{"formula": "SnSe2S", "sg": "P-1", "xc": "ML-r²SCAN and r²SCAN+rVV10", "static dielectric constant": 14.5}
{"formula": "Bi2ZnF8", "sg": "C2/m", "xc": "ML-r2SCAN meta-GGA", "static dielectric constant": 19.2}
{"formula": "LaNpSe4", "sg": "R-3m", "xc": "ML-r²SCANh", "static dielectric constant": 21.5}
{"formula": "ScGa3O6", "sg": "C2/m", "xc": "ML-r²SCAN and PBEsol+U", "static dielectric constant": 12.3}